Surrogate-model predictions

ML-predicted HSE06 gives Y on Hf's site next to interstitial O in monoclinic HfO2 [P21/c] (remark: shallow levels aren't counted) a thermodynamic charge transition level (-1/-3) from the valence band of 2.69 eV. estimated HSE06 gives a C_Al substitution paired with Li at an Al site in α-Al2O3 (remark: shallow levels aren't counted) a location of ε(-3/-5) above the valence band edge of 6.78 eV. surrogate HSE06 predicts that one Mo atom in place of a host Ga atom next to an interstitial Be atom in wurtzite GaN (remark: shallow levels aren't counted) has a E(+4/+3) − E_VBM of 0.66 eV. ML-predicted hybrid DFT (HSE06) predicts that Ag on Si's site next to interstitial vanadium (V, which isn't a vacancy) in 3C-SiC [F-43m] (remark: shallow levels aren't counted) has a transition level above valence band (+1/0) of 0.93 eV.